Neural-network predictions (not calculations)

Crystal; Symmetry; Case; Theory; Remark; Result
RbZr2N3; #164; -; ML-HSE06; -; predicted bandgap energy 2.44 eV
ringwoodite (Mg2SiO4); -; point defect Cu_Mg; ML-r²SCAN with HSE06 band edges; further charges may be stable; acceptor ionization energy (0/-1) 4.54 eV
Ca3Zn3W2O12; #230; absolute temperature 300 K; ML-r²SCAN; -; phonon thermal conductivity of the isotopically pure crystal 3.5 W/m-K
Tb2FeCoSi2; #31; point defect V_Fe⁰, Fe-rich limit; ML-r²SCAN; -; defect formation enthalpy ΔH_f 0.87 eV
NaYbInS3; C2/m; -; ML-GW (G₀W₀@HSE06); -; predicted bandgap energy 1.00 eV
Ba3In3Ga8; #71; -; ML-r²SCAN; -; predicted bandgap energy 0.00 eV
Ge5H4MgN2O5; #4; -; ML-HSE06; -; clamped-ion dielectric permittivity ε(∞) 3.25
amorphous Si0.56Al0.44O1.78; -; -; an ML model of a learned potential; -; ρ 2.42 g/cm³
a-Ge2Dy2O7/GaN insulator-semiconductor interface; -; -; ML-r²SCAN with hybrid band edges; "a learned potential made the glass; this method failed a lab check; 4f levels left out"; CBO (insulator relative to the semiconductor) 1.36 eV
Sc10Zn3AgIr4; #143; -; ML-r²SCAN; -; predicted bandgap energy 0.00 eV
amorphous C54Fe23N23 (density 3.112 g/cm³); -; -; ML-r²SCAN+rVV10; a learned potential made the glass; energy of formation 0.30 eV atom⁻¹
chalcopyrite CdSnSb2; -; (1 0 2) slab; ML-r²SCAN; -; E_surf 0.45 J m⁻²
amorphous Hf0.53Ba0.41La0.06O1.56; -; -; ML-r²SCAN+rVV10; a learned potential made the glass; energy of formation -3.54 eV atom⁻¹
Rb2Se2; P-62m; P on Se's site; ML-DD-RSH-CAM; further charges may be stable; (+1/0) CTL above the VBM 1.28 eV
LiBaAgSiTe4; #82; -; ML-HSE06+D3; -; predicted bandgap energy 1.23 eV
Sr2Ga2As3Pd3Pt13; #63; -; ML-r²SCAN; -; ħω_p 2.87 eV